cubic GaP (gallium phosphide) (space group F4̄3m, #216), Ga vacancy migration, ion charge: 3, path: the easiest; ML-r2SCAN+rVV10 on a learned potential's paths; migration barrier 2.0 eV
InₓGa₁₋ₓSb (x = 0.25)/AlₓGa₁₋ₓSb (x = 0.5) grown on In₀.₈₁₂₅Al₀.₁₈₇₅As(001); ML-HSE06 with spin–orbit coupling (remark: this method failed a lab check); hole barrier from the first layer into the second 0.3 eV